{"compound": "monolayer MoSSe (S side down) on Au(111)", "method": "ML-r²SCAN+rVV10 with HSE06 band edges", "remark": "this method failed a lab check", "Ec − EF at the interface [eV]": 0.44}